Estimated by a model fitted to DFT

Task: estimate the estimated HSE06 hybrid DFT result for the Ba_Zr-Cl_O complex in monoclinic O2Zr (remark: shallow levels aren't counted).
Answer: (-/2-) thermodynamic transition level above the valence band edge 5.07 eV

Task: estimate the estimated HSE06 hybrid DFT result for the Cl_O-H_i complex in theta-Al2O3.
Answer: E_bind ((Cl_O-H_i)[2+] from Cl_O[+] + H_i[+], energy cost of separating the pair) -0.2 eV

Task: estimate the ML-estimated HSE06 hybrid DFT result for the Cd_Hf-W_Hf complex in orthorhombic HfO2 [#29] (remark: shallow levels aren't counted).
Answer: (3+/2+) thermodynamic transition level above the valence band edge 0.18 eV

Q: What does ML-predicted HSE06 hybrid DFT give for Au on C's site next to a vacancy of C in 3C-SiC [F-43m] (remark: shallow levels aren't counted)?
A: The (2+/+) thermodynamic transition level below the conduction band edge is 1.66 eV.

Task: estimate the ML-estimated HSE06 hybrid DFT result for the H_i-Na_i complex in diamond (C) (remark: shallow levels aren't counted).
Answer: (2+/+) thermodynamic transition level above the valence band edge 0.4 eV

Q: What does estimated HSE06 hybrid DFT give for the Se_Si-Li_i complex in diamond cubic Si?
A: The E_bind ((Se_Si-Li_i)[+] from Se_Si[0] + Li_i[+], energy cost of separating the pair) is 0.49 eV.

Task: estimate the ML-estimated HSE06 hybrid DFT result for the Ti_B-Co_i complex in h-BN.
Answer: E_bind ((Ti_B-Co_i)[+] from Ti_B[0] + Co_i[+], energy cost of separating the pair) 0.9 eV

Task: estimate the ML-HSE06 hybrid DFT result for the Re_In-Sb_Zn complex in monoclinic GaInO4Zn [#10] (an ordered alloy).
Answer: E_bind ((Re_In-Sb_Zn)[2+] from Re_In[+] + Sb_Zn[+], energy cost of separating the pair) -0.11 eV